Estimated by a model fitted to DFT

Crystal	Functional	Remark	Work of separation [J/m²]
film of tetragonal ZrH2(112) on ε-Cu15Si4(110)	ML-estimated r2SCAN+rVV10	-	3.15
film of hexagonal Hf(10-10) on tetragonal PtS(001)	ML-estimated r2SCAN+rVV10	this method failed a lab check: work of separation	3.99